Estimates, from a fitted model

# ML-estimated band-gap energy [eV]; ML-estimated heat of formation [eV/atom]
BaBi₂Se₄, 0.66 -0.87
La5Pb1.5825Cu4.7475S7O4, 1.84 -1.94
Eu₂SiSe₃S, 1.98 -1.67
K4TeO5 (C2/c), 3.29 -1.73
Ga₀.₀₂₅₇Fe₀.₀₀₀₃Ge₀.₉₆₉Mo₀.₀₀₅O₂ (P4₂/mnm, tetragonal), 4.54 -1.99
Cd₁₂Si₁₇(B₄O₂₉)₂, 5.35 -2.62
V₃Sn₁₅O₁₄, 0.88 -1.44
Sr2GeS3 (Pnma), 2.57 -1.70